Machine-learning estimates, not calculations

crystal & space group & case & method & result \\
\hline
HfSiO4 & I41/amd & vacancy of O next to interstitial Ni & estimated HSE06 hybrid DFT & binding energy (positive if they attract) (v_O(-1) + Ni_i(0) → v_O–Ni_i(-1)) 1.89 eV \\
CuAu-I ordered InGaAs2 & P-4m2 & Fe on In's site next to Hf on Ga's site, an ordered alloy & estimated HSE06 hybrid DFT & binding energy (positive if they attract) (Fe_In(-1) + Hf_Ga(+1) → Fe_In–Hf_Ga(0)) 0.37 eV \\
α-Al2O3 & R-3c & La on Al's site next to S on O's site & surrogate HSE06 hybrid DFT & binding energy (positive if they attract) (La_Al(0) + S_O(0) → La_Al–S_O(0)) 0.35 eV \\
zinc oxide (ZnO) & - & nitrogen–yttrium defect pair (N$_{O}$–Y$_{Zn}$) & ML-predicted HSE06 hybrid DFT & binding energy (positive if they attract) (N_O(0) + Y_Zn(+1) → N_O–Y_Zn(+1)) 0.1 eV \\
gallium arsenide (GaAs) & - & iodine–silicon defect pair (I$_{As}$–Si$_{Ga}$) & ML-HSE06 hybrid DFT & binding energy (positive if they attract) (between neutral defects) 0.22 eV \\
monoclinic Ga$_{2}$O$_{3}$ & - & beryllium–carbon defect pair (Be$_{Ga}$–C$_{i}$) & estimated HSE06 hybrid DFT & binding energy (positive if they attract) (Be_Ga(-1) + C_i(+2) → Be_Ga–C_i(+1)) 2.04 eV \\
Si & - & selenium–manganese defect pair (Se$_{Si}$–Mn$_{i}$) & ML-estimated HSE06 hybrid DFT & binding energy (positive if they attract) (Se_Si(0) + Mn_i(+1) → Se_Si–Mn_i(+1)) 1.14 eV \\
aluminum nitride (AlN) & - & silver–cadmium defect pair (Ag$_{Al}$–Cd$_{Al}$) & estimated HSE06 hybrid DFT & binding energy (positive if they attract) (Ag_Al(0) + Cd_Al(0) → Ag_Al–Cd_Al(0)) 0.33 eV \\